A fitted model's guesses for possibly hypothetical materials (not calculations).

| Crystal | Space group | Theory | Result |
|---|---|---|---|
| Zr3CoGa5 | P-62m | ML-r2SCAN meta-GGA | intraband plasma frequency 2.64 eV |
| Y2Au3Al5 | P4mm | ML-r2SCAN meta-GGA | intraband plasma frequency 4.71 eV |
| Sc2Zn3In3 | Pm | ML-r2SCAN meta-GGA | intraband plasma frequency 4.67 eV |
| Ag5NbSe5 | C2/m | ML-r2SCAN meta-GGA | intraband plasma frequency 1.64 eV |
| VY2Al | I-4m2 | ML-r2SCAN meta-GGA | intraband plasma frequency 1.93 eV |
| Mo8InC4 | C2/m | ML-r2SCAN meta-GGA | ħω_p (r²SCAN) 3.28 eV |
| Cr2CoB2 | Immm | ML-r2SCAN meta-GGA | intraband plasma frequency 2.60 eV |
| Y8V12FeCo3 | P2 | ML-r2SCAN meta-GGA | intraband plasma frequency 1.59 eV |
| Ti6MnPt2 | Amm2 | ML-r2SCAN meta-GGA | intraband plasma frequency 2.41 eV |
| Ca3Pt8Au | R3m | ML-r2SCAN meta-GGA | intraband plasma frequency 4.32 eV |
| Mg2Ag5Pt4 | Cm | ML-r2SCAN meta-GGA | intraband plasma frequency 5.12 eV |
| Th2Ge2HgTe | Ama2 | ML-r2SCAN, from the Fermi surface | mean free-carrier plasma frequency ωpl 1.27 eV |
| Sc2Mg8Ag | P4/mmm | ML-r2SCAN meta-GGA | intraband plasma frequency 4.07 eV |
| Ta3ZnPt2 | Cmmm | ML-r2SCAN meta-GGA | intraband plasma frequency 5.33 eV |
| La2ZrHfSi4 | P2/m | ML-r2SCAN meta-GGA | intraband plasma frequency 2.97 eV |
| Cu4In | Imma | ML-r2SCAN meta-GGA | intraband plasma frequency 7.51 eV |